| Crystal | Symmetry | Theory | Birefringence |
|---|---|---|---|
| AsPSe₄ | C2/c, #15 | ML-HSE06 hybrid DFT | 0.699 |
| Ba5NiO6 | C2/m | ML-HSE06 hybrid DFT | 0.015 |
| RuCr₂F₁₂ | P-1, #2 | ML-r2SCAN+U+rVV10 and HSE06 | 0.127 |
| Sr₅Ni₂O₈ | I4/mmm, #139 | ML-HSE06 hybrid DFT | 0.247 |
| CaCF₆ | Fm-3m, #225 | ML-HSE06 hybrid DFT | 0.000 |
| RbY(SO₃)Cl₂ | P-1, #2 | ML-r2SCAN meta-GGA | 0.078 |
| CH₄LiN₃ (lithium guanidinate) | P2₁/c, #14 | ML-HSE06 hybrid DFT | 0.125 |
| C4H10Cl2ScAs2 | P-1 | ML-HSE06 hybrid DFT | 0.149 |
| BaMg₅P₄ | P-3m1, #164 | ML-r2SCAN meta-GGA | 0.099 |
| TlAlCaS₄ | I-4, #82 | ML-HSE06 hybrid DFT | 0.084 |
| Ba₃Mo₂O₈ | C2, #5 | ML-HSE06 hybrid DFT | 0.038 |
| ZnSeF6 | Pnma | ML-HSE06 hybrid DFT | 0.033 |
| Ga₂Si₂O₇ | Cc, #9 | ML-r2SCAN and HSE06 | 0.028 |
| HfMoO₄ | I4₁md, #109 | ML-r2SCAN+U and HSE06 | 0.086 |
| Be₄CaO₅ | R-3m, #166 | ML-PBE0, of the electrons alone, at long wavelengths | 0.023 |
| Al₂AmS₄ | Cccm, #66 | ML-HSE06 hybrid DFT | 0.060 |
| Sr₂ScGaS₅ | Cmc2₁, #36 | ML-HSE06 hybrid DFT | 0.093 |
| CaSc₂O₄ (calcium scandate) | Pnma, #62 | ML-PBE0, of the electrons alone, at long wavelengths | 0.052 |
| Ba₃CdGe₂O₈ | P2₁/m, #11 | ML-HSE06 hybrid DFT | 0.030 |
| SrNiFeF7 | Cc | ML-r2SCAN+U and HSE06 | 0.023 |
| CuRhSe2 | P21/m | ML-r2SCAN and r2SCAN+rVV10 | 0.228 |
| Ba₅Bi₂Te₂S₆ | P-3m1, #164 | ML-r2SCAN and r2SCAN+rVV10 | 0.424 |
| Ag₂Zn₃F₈ | C2/m, #12 | ML-HSE06 hybrid DFT | 0.024 |
| Sr₂MgSi₂O₇ (strontium magnesium disilicate) | P2₁/c, #14 | ML-r2SCAN meta-GGA | 0.016 |
| Al₃Fe₃O₄F₈ | P2₁, #4 | ML-HSE06, on the structure from r2SCAN+U, of the electrons alone, at long wavelengths | 0.168 |
| Ca2As2S7 | Cmcm | ML-r2SCANh, of the electrons alone, at long wavelengths | 0.120 |
| Nb₄Bi₁₃Cl₉O₂₅ | C2/m, #12 | ML-r2SCAN, of the electrons alone, at long wavelengths | 0.161 |
| Y2Ag9BiS9O6 | P21 | ML-r2SCAN and r2SCAN+rVV10 | 0.199 |
| Mg₂Al₂Te₅ | P-3m1, #164 | ML-r2SCAN and r2SCAN+rVV10 | 0.114 |
| ErSc₂Sb₃Se₉ | P2₁/m, #11 | ML-r2SCAN and r2SCAN+rVV10 | 0.500 |
| BaAg₂GeSeS₃ | P1, #1 | ML-r2SCAN and r2SCAN+rVV10 | 0.221 |
| Na₆O(PO₄)Br | P-3m1, #164 | ML-r2SCAN meta-GGA | 0.004 |